Machine-learning estimates, not calculations

## zinc-blende GaAs in F-43m, interstitial Cl next to interstitial Na
estimated HSE results
pairing energy (Cl_i⁻ + Na_i⁺ -> (Cl_i–Na_i)⁰, positive if bound): 0.59 eV

## quartz (O2Si) in P3_221, #154, hydrogen-sodium pair (H_i–Na_i)
ML-HSE results
pairing energy (H_i⁺ + Na_i⁺ -> (H_i–Na_i)²⁺, positive if bound): -1.13 eV

## CuAu-I ordered As2GaIn in P-4m2, #115, sodium-scandium pair (Na_In–Sc_Ga), modeled as an ordered alloy
surrogate HSE results
pairing energy (Na_In⁻ + Sc_Ga⁰ -> (Na_In–Sc_Ga)⁻, positive if bound): 0.05 eV

## diamond cubic Si, hydrogen-manganese pair (H_i–Mn_i)
surrogate HSE results
remark: shallow levels aren't counted
(+/0) charge transition level above the VBM: 0.67 eV

## cubic Sc2O3 in Ia-3, F on O's site next to interstitial Ni
ML-HSE results
pairing energy (neutral defects, positive if bound): 0.55 eV

## zinc-blende SZn, gallium-lithium pair (Ga_Zn–Li_i)
surrogate HSE results
remark: shallow levels aren't counted
(2+/0) charge transition level above the VBM: 2.42 eV

## 3C-CSi in F-43m, #216, oxygen-sulfur pair (O_C–S_C)
ML-estimated HSE results
pairing energy (O_C²⁺ + S_C²⁺ -> (O_C–S_C)⁴⁺, positive if bound): -1.75 eV

## cubic In2O3, copper-hydrogen pair (Cu_i–H_i)
estimated HSE results
remark: shallow levels aren't counted
(3+/2+) charge transition level above the VBM: 1.03 eV

## alpha-quartz GeO2 in P3121, Cd on Ge's site next to Mo on Ge's site
surrogate HSE results
pairing energy (Cd_Ge²⁻ + Mo_Ge⁰ -> (Cd_Ge–Mo_Ge)²⁻, positive if bound): 0.35 eV

## monoclinic HfO2 in P2_1/c, #14, copper-nitrogen pair (Cu_Hf–N_i)
estimated HSE results
pairing energy (Cu_Hf⁰ + N_i²⁺ -> (Cu_Hf–N_i)²⁺, positive if bound): 2.53 eV

## α-CaF2, silicon-carbon pair (Si_Ca–C_i)
ML-predicted HSE results
pairing energy (Si_Ca²⁺ + C_i⁻ -> (Si_Ca–C_i)⁺, positive if bound): 3.49 eV

## 2H-MoS2 in P63/mmc, Mg on Mo's site next to Zn on Mo's site
ML-HSE results
remark: shallow levels aren't counted
(0/-) charge transition level above the VBM: 0.29 eV

## beta-Ga2O3 in C2/m, F on O's site next to interstitial N
ML-estimated HSE results
remark: shallow levels aren't counted
(3+/2+) charge transition level above the VBM: 0.89 eV

## theta-Al2O3, bromine-carbon pair (Br_O–C_O)
surrogate HSE results
remark: shallow levels aren't counted
(4+/3+) charge transition level above the VBM: 1.03 eV

## β-N4Si3, palladium diffusing interstitially, 1+ charge state
estimated HSE results
migration barrier: 0.29 eV

## α-BeO, beryllium-rhenium pair (Be_O–Re_Be)
estimated HSE results
remark: shallow levels aren't counted
(+/0) charge transition level below the CBM: 4.79 eV

## zircon-type HfO4Si, yttrium-manganese pair (Y_Hf–Mn_i)
estimated HSE results
pairing energy (Fermi energy at the valence band edge, positive if bound): 1.58 eV

## rutile O2Ti in P4_2/mnm, #136, carbon-cobalt pair (C_Ti–Co_i)
surrogate HSE results
pairing energy (C_Ti⁰ + Co_i⁰ -> (C_Ti–Co_i)⁰, positive if bound): 1.18 eV

## wurtzite OZn in P6_3mc, #186, nitrogen-tin pair (N_O–Sn_Zn)
surrogate HSE results
pairing energy (N_O⁻ + Sn_Zn²⁺ -> (N_O–Sn_Zn)⁺, positive if bound): 1.81 eV

## wurtzite GaN, lithium-nitrogen pair (Li_Ga–N_i)
ML-estimated HSE results
remark: shallow levels aren't counted
(2+/+) charge transition level above the VBM: 0.57 eV

## GaInO4Zn in P2/m, #10, germanium-zinc pair (Ge_Ga–Zn_Ga), modeled as an ordered alloy
ML-HSE results
pairing energy (neutral defects, positive if bound): 2.86 eV

## C in Fd-3m, vacancy of C next to interstitial K
ML-estimated HSE results
pairing energy (V_C⁻ + K_i⁺ -> (V_C–K_i)⁰, positive if bound): 4.7 eV

## rutile O2Sn, bromine diffusing interstitially, 1+ charge state
ML-predicted HSE results
migration barrier: 0.56 eV

## zinc-blende SiGe in F-43m, Cr on Si's site next to Sb on Si's site, an ordered alloy
ML-predicted HSE results
pairing energy (Fermi energy at mid-gap, positive if bound): 0.09 eV